Estimated by a model fitted to DFT

RbLaSe2(0001) with a Ru(0001) overlayer | estimated r2SCAN+rVV10 (remark: this method failed a lab check: work of separation) | work of separation (WoS): 0.39 J/m2
Ca2Ge(011) with a TiSi(110) overlayer | estimated r2SCAN+rVV10 (remark: this method failed a lab check: work of separation) | work of separation (WoS): 1.67 J/m2
Ni(111)/Co-terminated FeSi-type CoSi(111) interface | estimated r2SCAN+rVV10 (remark: this method has passed no lab check, and failed one on pairs that react) | interfacial cleavage energy: 4.12 J/m2
BaPd(010) with an Ag3Sn(100) overlayer | estimated r2SCAN+rVV10 | work of separation (WoS): 1.2 J/m2
CsGeI3(11-20) with a TaS3(10-1) overlayer | estimated r2SCAN+rVV10 (remark: this method failed a lab check: work of separation) | work of separation (WoS): 0.18 J/m2
Mg2Si(110) with an YB12(110) overlayer | estimated r2SCAN+rVV10 (remark: this method failed a lab check: work of separation) | work of separation (WoS): 2.23 J/m2
Y2Ti2O7(100) with a Nb3Si(100) overlayer | estimated r2SCAN+rVV10 (remark: this method failed a lab check: work of separation) | work of separation (WoS): 1.78 J/m2
MgH2(110) with a BeSe(110) overlayer | estimated r2SCAN+rVV10 | work of separation (WoS): 1.03 J/m2
TiO2(100) [P42/mnm] with a TiAlN2(001) [rock salt (100)] overlayer | estimated r2SCAN+rVV10 (remark: this method failed a lab check: work of separation) | work of separation (WoS): 2.38 J/m2
P21/c TaON(100) on Fm-3m BaSe(100) | estimated r2SCAN+rVV10 | work of separation (WoS): 0.55 J/m2
Im-3m Cs(111) on Cmcm SrSn(010) | estimated r2SCAN+rVV10 | work of separation (WoS): 0.24 J/m2
Ir(001)/Sc-terminated aluminium diboride-type ScB2(11−21) interface | estimated r2SCAN+rVV10 (remark: this method has passed no lab check, and failed one on pairs that react) | interfacial cleavage energy: 4.19 J/m2
BAs(111)B with a NaHoS2(0001) overlayer | estimated r2SCAN+rVV10 | work of separation (WoS): 0.7 J/m2
HfGeTe4(010) with a NbIr3(110) overlayer | estimated r2SCAN+rVV10 (remark: this method failed a lab check: work of separation) | work of separation (WoS): 2.43 J/m2
SrHfO3(101) with an AlInAs2(001) [zincblende (100)] overlayer | estimated r2SCAN+rVV10 | work of separation (WoS): 1.16 J/m2
P-43m Cu3NbSe4(110) on Pm-3m PbTiO3(110) | estimated r2SCAN+rVV10 | work of separation (WoS): 0.87 J/m2